Formula, Symmetry, System, Functional, Remark, Result
Ba4NaLa2HgSb5, P4/nmm, -, ML-r2SCAN, without LO-TO splitting, ω_max(Γ) 169 cm^-1
double perovskite LiLa2RuO6, -, -, ML-r2SCAN, -, effective mass of holes 4.6 m_e
Cu3Mg5CoO9, P-1, -, ML-HSE06, -, estimated energy gap 2.72 eV
MgAl2Se4, C2/c, -, ML-r2SCAN, -, enthalpy of formation -1.13 eV atom⁻¹
LuZnAsO, P4/nmm, v_Lu, ML-HSE06, further charges may be stable, acceptor level (0/-) above Ev 0.00 eV
ZnAlAsS, Pca2_1, -, ML-HSE06+D3, -, estimated energy gap 2.86 eV
MgSnSiO5, C2/c, (42-1) surface, ML-r2SCAN, -, surface energy σ 1.35 J/m2
anti-Ruddlesden-Popper Ca4P2O(101)/rhombohedral KLaTe2(0001) interface, -, -, ML-r2SCAN+rVV10, this method failed a lab check, work per unit area to separate the interface into two free surfaces 0.73 J/m2